Surrogate-model predictions

crystal & functional & work of separation per unit area [J m⁻²] \\
\hline
YMg(100) [Pm3̄m]/NiSi(001) [Pnma] & estimated r2SCAN+rVV10 & 3.5 \\
P42/mnm MnO2(100) on R-3m LaCuO2(11-20) & estimated r2SCAN+rVV10 & 0.9 \\
MgPSe₃(0001) [R3̄]/CaSc₂O₄(100) [Pnma] & estimated r2SCAN+rVV10 & 0.4 \\
P63/mmc Ru(0001) on I41/amd Mo2N(001) & estimated r2SCAN+rVV10 & 4.1 \\